Note: every value here is a machine-learned estimate of the named method's result; none was calculated or measured. Some random noise has been added.

We consider the Sb3V cluster in Si after capturing Hf at an interstitial site (remark: all defects neutral), for which the ML-estimated HSE06 interstitial trapping energy is 2.2 eV.
Result for SiGe, ordered as zinc blende (the real alloy is random) containing one Sr atom in place of a host Si atom and an interstitial Ru atom as nearest neighbours, ML-estimated HSE06 level, defect binding energy (pair and separate parts all uncharged, positive means bound): 2.37 eV.
ML-estimated HSE06 puts the pairwise binding energy for the nearest-neighbour configuration of interstitial Ag and a single Mo interstitial in germanium (remark: all defects neutral) at 0.7 eV.
The pair binding energy (energy of the isolated neutral defects minus that of the neutral pair) for interstitial Hf immediately neighbouring one Hf atom in place of a host Si atom in Si, according to ML-estimated HSE06, is 1.4 eV.
What does ML-estimated HSE06 give for the pair binding energy (neutral charge states, negative if unbound) of the 1NN complex of Cd occupying one Ge site with Au occupying one Ge site in SiGe? 0.56 eV.
At the ML-estimated HSE06 level, the cumulative binding energy for the vacancy-dopant cluster SbZn2V in silicon (remark: all defects neutral) is about 5.4 eV.
Checked the ML-estimated HSE06 interstitial detachment energy (cost of moving the added interstitial far from the cluster, all species neutral) for a single O interstitial trapped by a vacancy whose nearest neighbours include four As in germanium and got 0.3 eV.
